Predictions of a model fitted to DFT for known or invented materials:

a-Si–Al–Y–O–N (21.2 at.% Si, 11.7 at.% Al, 3.7 at.% Y, 58.9 at.% O and 4.4 at.% N) by ML-HSE06 (remark: a learned potential made the glass) => estimated gap with tail states 5.10 eV
orthorhombic FeAuAl [Cmcm, No. 63] by ML-r2SCAN => estimated band gap 0.00 eV